Estimates, from a fitted model

ML-estimated elastic constant C12 [GPa]:
Pb2.88Ca0.12MgTa2O9, 79
RbSc3O5, 83
Nb₀.₄H₀.₆C₀.₉₃, 74
B2 Lu1 N1 Ni2, 160
Lu0.6Te0.4, 32.4
Li₀.₈Co₀.₂, 17.0
Tl₀.₇₅Rb₀.₂₅Br, 11.3
Cl6 K2 W1, 12.3
B2 Si1 Ta5, 131
Mg2 O1, 56
Li5 N5 P2, 39.7
Ag1 Er1 S2, 47.5
Fe₂.₉₂₅Ca₀.₀₈₁Mg₀.₀₄₁₄Co₀.₀₂₇₆Al₁.₉Si₃O₁₂, 111
F3 Tl1 Zn1 (Pm3̄m, #221), 58
Ce0.92Y0.08, 15.4
As1 Hg1 Nd2 Se6, 35.7